All results below come from a machine-learned surrogate that estimates what the named method would give; none is a calculation or measurement. Some random noise has been added.

This section concerns a F–In defect pair (F_i–In_Ga) in 3C-GaP, whose binding energy (neutral pair from neutral constituents, isolated defects minus complex) in estimated HSE06 hybrid DFT is 0.9 eV.
Estimated r2SCAN+rVV10 | the Ru(0001)-on-Si3N4(10-10) (β-silicon nitride type) interface carrying 4.5e14 atoms/cm² of Mg (remark: this method failed its lab check) | relaxed separation work (lower of the values for leaving the impurity on the film or on the substrate) | about 3.58 J m⁻²
Next is the defect in Si-I made by adding Zr at an interstitial site to a cluster of two Te substituted next to a vacancy (remark: all defects neutral), where estimated HSE06 hybrid DFT puts the stepwise interstitial binding energy at 1.9 eV.
The value we adopt for the estimated HSE06 hybrid DFT complex binding energy (sum of the two neutral formation energies minus that of the neutral pair) of the 1NN complex of an adsorbed Hf atom with one Al atom adsorbed on the sheet in single-layer MoS2 is about 2.5 eV.
Estimated binding energy (positive if they attract) (between neutral defects) for the Y–Pd complex (Y_Ge–Pd_i) in zinc-blende SiGe (ordered arrangement of the alloy atoms) (estimated HSE06 hybrid DFT): 2.0 eV.
For the relaxed work of separation (impurity left on the energetically preferred surface) of Ag(001) on rutile-type IrO2(101) with S at 1/4 monolayer coverage where the two meet (remark: this method has passed no lab check, and failed one on pairs that react), estimated r2SCAN+rVV10 yields 1.5 J m⁻².
This section concerns the TiN(001)-on-monazite-type LaPO4(010) interface carrying a sheet density of 4.6e14 F atoms per cm² (remark: this method failed a lab check: a work of adhesion's change between two substrates), whose work of adhesion (energy per area to part the interface into relaxed surfaces, leaving the impurity where the energy is lower) in estimated r2SCAN+rVV10 is about 0.90 J m⁻².
The estimated r2SCAN meta-GGA functional places the relaxed film-substrate work of separation for the Sb(0001)/TaN-ended TaN(11-21) (ε-TaN type) interface with 3.6e14 atoms/cm² of N (remark: not checked against measurements) at 0.06 J m⁻².
The estimated r2SCAN meta-GGA number for the work of separation of the La(001)/B-ended aluminium diboride-type TiB2(0001) boundary decorated with 7.4 B atoms per square nanometre (remark: not checked against measurements) is 2.9 J m⁻².
In the case of CoAl(110)/rock salt-type MgO(001) with O impurities at 3.8e14 cm⁻² between film and substrate (remark: this method failed a lab check: a work of adhesion's change between two substrates), the relaxed work of adhesion from estimated r2SCAN+rVV10 is 0.9 J m⁻².
The estimated HSE06 hybrid DFT number for the binding energy (positive if they attract) (between neutral defects) of a selenium-for-oxygen substitution complexed with a nitrogen-for-oxygen substitution in ceria (CeO2) (Fm-3m, #225) is 0.39 eV.
The entry for the interface between Ru(0001) and δ-MoN-type MoN(10-10) containing Mg at a dose of 1.1e15 cm^-2 (remark: this method has passed no lab check, and failed one on pairs that react) records the estimated r2SCAN+rVV10 impurity-modified work of separation as 3.24 J m⁻².
As for a single Al3V defect in Si after capturing an interstitial Ni atom (remark: all defects neutral), the stepwise interstitial binding energy with estimated HSE06 hybrid DFT comes out at 1.54 eV.
Method: estimated HSE06 hybrid DFT; property: binding energy (neutral pair from neutral constituents, energy released on pairing); structure: Ba(Si)–Mo(Si) in diamond cubic silicon (No. 227); value: 2.56 eV.
Estimated r2SCAN meta-GGA puts the bulk-to-interface transfer energy (dopant energy at the best interface site minus that in the semiconductor) for an interstitial O atom at the plane of contact between Y and Si(111) (remark: an idealized interface) at about -1.82 eV.
Estimated r2SCAN+rVV10 puts the work of separation (relaxed separated slabs minus the joined interface, per unit area, with the impurity on its preferred side) for an interface holding 0.33 ML of H between Pt(111) and lithium metasilicate-type Li2SiO3(100) (remark: this method failed a lab check: a work of adhesion's change between two substrates) at 0.8 J m⁻².
If you need the relaxed film-substrate work of separation for a layer of Cd(0001) on a substrate of ZrO2(101) (tetragonal zirconia type) with B impurities at 1.2e15 cm⁻² sandwiched between them (remark: this method failed a lab check: a work of adhesion's change between two substrates), estimated r2SCAN+rVV10 gives 0.8 J m⁻².
At the estimated HSE06 hybrid DFT level, the association energy for neutral pair from neutral constituents (positive means attraction) for Y on a lattice site complexed with the Al interstitial in α-germanium is 3.33 eV.
